Approximate values from a learned model (not first-principles results).

| compound | space group | theory | remark | result |
|---|---|---|---|---|
| YMg(100)/Sr₃SiO(010) interface | - | ML-r2SCAN+rVV10 with HSE06 band edges | this method failed a lab check | electron barrier 0.4 eV |
| TlSmS₂(0001) surface | R3̄m, #166 | ML-r2SCAN+rVV10 | 4f levels left out | ionization energy 4.6 eV |
| junction between Ba₀.₅Sr₀.₅Sn₀.₅Ti₀.₅O₃ and CaSn₀.₅Hf₀.₅O₃, coherently strained to (001)-oriented AgTaO₃ | - | an ML model of a dielectric-dependent hybrid with spin–orbit coupling | this method failed a lab check | hole barrier from the first layer into the second 0.3 eV |
| Na4Re8Mo3SO24 | P1 | ML-DFT (r2SCAN) | - | electronic permittivity 7.4 |